{"formula": "TaGe2–Ga2AsSb(110) interface", "xc": "ML-r2SCAN with HSE06 band edges", "remark": "this method failed a lab check", "hole barrier [eV]": 0.3}
{"formula": "VAu2–ZnO(0001) interface", "xc": "ML-r2SCAN with HSE06 band edges", "remark": "this method failed a lab check", "hole barrier [eV]": 3.0}
{"formula": "Ti4P3 on CdZnTe2(001)", "xc": "ML-r2SCAN with HSE06 band edges", "remark": "this method failed a lab check", "hole barrier [eV]": 0.7}
{"formula": "LaC2 on GaN(0001)", "xc": "ML-r2SCAN with HSE06 band edges", "remark": "this method failed a lab check", "hole barrier [eV]": 2.9}
{"formula": "IrO2 on AlGaSb2(001)", "xc": "ML-r2SCAN with HSE06 band edges", "remark": "this method failed a lab check", "hole barrier [eV]": 0.0}
{"formula": "Hf3Rh5 on β-Ga2O3(-201)", "xc": "ML-r2SCAN with HSE06 band edges", "remark": "this method failed a lab check", "hole barrier [eV]": 4.3}
{"formula": "VPd2 on Si(110)", "xc": "ML-r2SCAN with HSE06 band edges", "remark": "this method failed a lab check", "hole barrier [eV]": 0.5}
{"formula": "Ag3Sn–4H-SiC(0001) interface", "xc": "ML-r2SCAN with HSE06 band edges", "remark": "this method failed a lab check", "hole barrier [eV]": 1.8}